1. orthorhombic Pt3 Ta1 Ti2 (001) in Imma: ML-PBEsol work function φ 4.61 eV
2. rhombohedral Mn5 Sn3 Zr2 (01-12) in R3m: ML-r2SCAN work function φ 4.04 eV